Estimates, from a fitted model

For each compound: ML-estimated volume per atom [Å³ per atom]; ML-estimated thermal conductivity [W/(cm K)]; ML-estimated Debye temperature [K]; ML-estimated formation enthalpy [eV/atom]; ML-estimated bulk modulus K [GPa]
PrPt2F11, 14.37, 0.0132, 210, -2.26, 30.3
KS2ClO4F2, 17.98, 0.0106, 180, -1.59, 9.6
YBe13, 9.54, 0.59, 1000, -0.18, 115
CeMn3Bi3S7F4, 19.70, 0.0116, 240, -1.55, 54
Rb4Sn0.92Ti0.08O4, 22.2, 0.0095, 200, -1.78, 35.0
Rb4Sc2Hg2Se7, 30.6, 0.0068, 150, -1.31, 25.5
Fm-3m Ag2BiMg, 20.9, 0.364, 150, -0.16, 63
P-1 NaZnBP2O8, 11.27, 0.0185, 490, -2.50, 56
Ag2HgO6, 13.53, 0.0310, 210, -0.05, 53
RbAuC2F8, 15.38, 0.0087, 160, -1.87, 12.4
C3H2P2NBr4, 21.1, 0.0188, 160, -0.01, 9.6
Cs3Pr7O12, 18.65, 0.0142, 280, -3.24, 79
HgH6Cl2O3, 12.32, 0.0087, 200, -0.87, 21.2
SiO6, 14.40, 0.0409, 340, -0.93, 15.2
Pbcn Ca2F2O3Si, 12.67, 0.0274, 530, -3.72, 88
CsVLi2I2O9, 15.81, 0.0083, 250, -1.52, 27.6
AsPH2F10, 13.08, 0.0097, 200, -2.23, 9.0
Cs3SmGa3B12S12I, 22.6, 0.0195, 260, -0.76, 27.3
NdGe2Au2, 19.79, 0.210, 220, -0.57, 101
Ce4.98La0.02Ir4, 23.5, 0.0144, 150, -0.78, 85
P-1 As2FeHNRbS9, 22.7, 0.0123, 210, -0.34, 19.8
NaMn2FeF11, 13.05, 0.0186, 340, -2.65, 30.2
NdFe2Pb4, 22.9, 0.062, 170, -0.14, 68
CsAlSb3H5O12, 11.90, 0.0195, 350, -1.70, 49.5